{"formula": "NiGaF5", "sg": "No. 122", "xc": "ML-r2SCAN+U", "effective mass of electrons [mₑ]": 4.7}
{"formula": "CeGeO2Cl", "sg": "Cmcm", "xc": "ML-r2SCAN", "effective mass of electrons [mₑ]": 3.0}